compound & space group & theory & result \\
\hline
MgPt5Sb & P4/mmm & ML-r2SCAN meta-GGA & average linear thermal expansion coefficient at 300 K 10.1 ×10⁻⁶ K⁻¹ \\
La$_3$Zn$_{24}$Cu$_5$ & I4/mmm, tetragonal & ML-r2SCAN, quasi-harmonic to first order & r2SCAN-calculated average linear thermal expansivity at T = 300 K 18.0 ×10⁻⁶ K⁻¹ \\
TaNbSn$_2$O$_9$ & P2/m, monoclinic & ML-r2SCAN, quasi-harmonic to first order & r2SCAN-calculated average linear thermal expansivity at T = 300 K 3.5 ×10⁻⁶ K⁻¹ \\
Ir3Tl2S2 & R-3m & ML-r2SCAN+rVV10, quasi-harmonic to first order & r2SCAN-calculated average linear thermal expansivity at T = 300 K 13.1 ×10⁻⁶ K⁻¹ \\